Machine-learning estimates, not calculations

1. Cu(111)/Ni5Ge3(100): ML-r²SCAN+rVV10 ideal work of separation (W_sep) 3.2 J/m^2